Surrogate-model predictions for possibly hypothetical materials:

PtZn–CdZnTe2 (001) interface / ML-r2SCAN with HSE06 band edges (remark: this method failed a lab check) / ΦBn: 0.63 eV
SiO2/HfO2 (amorphous, oxide dipole layer with Nd/Nb = 75/25) / ML-r2SCAN meta-GGA (remark: a learned potential made the glass; this method failed a lab check; the HfO2 is largely crystalline) / shift in threshold voltage: -0.431 V
BaSnS3 (C2/c) / ML-r2SCAN+rVV10 / effective mass of electrons: 0.67 m_e
BeTa4O11 (P6322), Ta/Be site exchange, charge: 0 / ML-r2SCAN meta-GGA / formation energy of a close antisite pair: 1.53 eV
Ti2N on AlGaSb2(110) / ML-r2SCAN with HSE06 band edges (remark: this method failed a lab check) / ΦBn: 0.41 eV
TaScC2 (P-6m2), (10-12)-oriented surface / ML-r2SCAN meta-GGA / surface energy γ: 2.35 J m-2
cubic RbI (100)/cubic BaSnO3 (100) stack / ML-r2SCAN+rVV10 with HSE06 band edges / hole barrier from RbI into BaSnO3: 0.74 eV
monolayer PbI2 on graphite / ML-r2SCAN+rVV10 / unrelaxed W_sep: 0.21 J m-2
Ta2Be10Cu5Pd2 (I4/mcm) / ML-r2SCAN+rVV10 / predicted electronic band gap: 0.00 eV
1L-PtTe2 contacted by As (0001) / ML-r2SCAN+rVV10 / unrelaxed W_sep: 0.30 J m-2
InAl on amorphous Al2O3 / ML-r2SCAN meta-GGA (remark: a learned potential made the glass) / rigid work of separation: 0.96 J m-2
PbZrO3–Ba0.5Sr0.5TiO3 heterointerface (substrate: K0.5Ag0.5NbO3(001)) / an ML model of a dielectric-dependent hybrid with spin–orbit coupling (remark: this method failed a lab check) / hole barrier from PbZrO3 into Ba0.5Sr0.5TiO3: 0.57 eV
ZrC2 (P6/mmm), (10-11) surface / ML-r2SCAN meta-GGA / hydrogen adsorption energy calculated with the r²SCAN functional: -0.53 eV
Mg3Al2N4 (C2/c), Al_Mg / ML-DD-RSH-CAM (remark: further charges may be stable) / E(0/+) - E_VBM: 4.35 eV
P2O5 (P4122) / ML-r2SCAN meta-GGA / electronic part of the relative permittivity at the r²SCAN level: 2.66
BaAg2GeTe4 (I222), (010)-oriented surface / ML-r2SCAN meta-GGA / surface energy γ: 0.20 J m-2
Tm6UO12 (R-3), interstitial Na, in the growth that favours it most / ML-r2SCAN with HSE06 band edges (remark: further charges may be stable) / formation energy with the Fermi level at midgap: 0.44 eV
Zr3Y/Al2O3 gate stack, interfacial oxygen 2 nm⁻² / ML-r2SCAN meta-GGA (remark: a learned potential made the glass) / rigid work of separation: 3.52 J m-2
Al(001) on LaAlO3(10−14) (rhombohedral perovskite structure) / ML-r2SCAN+rVV10 with HSE06 band edges / ΦBn: 1.03 eV
SrAl2Se4 (I4/m) / ML-r2SCAN+rVV10 / effective mass of electrons: 0.50 m_e
Ti2V2Sn2O9 (I41/a) / ML-r2SCAN+U / predicted electronic band gap: 0.78 eV
cubic Nb (110)/orthorhombic LaAsTe (101) interface / ML-r2SCAN+rVV10 (remark: this method failed a lab check) / work of separation W_sep: 2.06 J m-2
ZrO(SeO3) (P23) / ML-PBE0 / predicted electronic band gap: 6.34 eV
Na3HfN4 (P63mc) / ML-DFT (PBEsol) / electron-phonon resistivity at 300 K: 56 μΩ cm
TlAg2RhCl8 (P2/m) / ML-r2SCAN+rVV10 / formation energy per atom: -0.83 eV per atom
SiO2/HfO2 (amorphous, oxide dipole layer with Dy/Ca = 50/50) / ML-r2SCAN meta-GGA (remark: a learned potential made the glass; this method failed a lab check; the HfO2 is largely crystalline) / shift in threshold voltage: -0.668 V
Zr2GeGaTe2 (P-4m2) / ML-HSE06 hybrid DFT / predicted electronic band gap: 0.00 eV
TiAl8C7 (R-3m), V_Al (q = 0), at the Al-rich extreme / ML-r2SCAN meta-GGA / formation energy E_f: 3.81 eV
cubic YSb (100) deposited on orthorhombic LiC (011), fit 4 / ML-r2SCAN+rVV10 with HSE06 band edges (remark: this method failed a lab check) / ΦBn: 1.06 eV
Sr16Hf7TiO32 (C2/m) / ML-HSE06 hybrid DFT / predicted electronic band gap: 4.76 eV
cubic CdSe (100)/cubic GeTe (100) stack / ML-r2SCAN+rVV10 with HSE06 band edges / hole barrier from CdSe into GeTe: -1.41 eV
ZnSe/Cd0.875Mg0.125S0.6875Se0.3125 on ZnS0.5Se0.5(001) / ML-HSE06 with spin–orbit coupling (remark: this method failed a lab check) / hole barrier from ZnSe into Cd0.875Mg0.125S0.6875Se0.3125: 0.36 eV